Estimates from a network trained on simulations for real and hypothetical materials (not first-principles results)

Task: estimate the ML-r2SCAN+rVV10 result for C4H14Cl2N2 in P21/c (remark: without LO-TO splitting).
Answer: highest-frequency Γ mode without LO–TO splitting 3522 cm⁻¹

Q: What does ML-r²SCAN give for the (100) surface of Nd5Pd5O13 in P4/m?
A: The specific surface energy is 1.4 J/m^2.

Task: estimate the ML model of a dielectric-dependent hybrid + spin-orbit coupling result for K0.5Ag0.5TaO3/Sr0.5Ca0.5Sn0.25Ti0.75O3 on KNbO3(001) (remark: this method failed a lab check).
Answer: E_v(K0.5Ag0.5TaO3) - E_v(Sr0.5Ca0.5Sn0.25Ti0.75O3) 0.2 eV

Task: estimate the ML-r2SCAN+U result for Zn6Cr2FeSb3O18 in R3.
Answer: K_0 193 GPa

Task: estimate the ML-r2SCAN+rVV10 with HSE06 band edges result for Pt3Sn(111) on V2O5(001) (shcherbinaite structure).
Answer: n-type Schottky barrier height 0.5 eV

Task: estimate the ML-r2SCAN with HSE06's shift result for amorphous Sb32Te36S32 (remark: a learned potential made the glass; this method failed a lab check).
Answer: predicted optical gap E_opt from Tauc extrapolation 0.9 eV

Q: What does ML-r2SCAN+rVV10 give for P-42m AgIn5Se8(001) on Pnma LaGaO3(001) (remark: this method failed a lab check)?
A: The ideal work of separation (W_sep) is 0.5 J/m^2.

Q: What does ML-RPBE give for the (100) surface of NbTiC in C2/m?
A: The E_ads(H) from RPBE is -1.2 eV.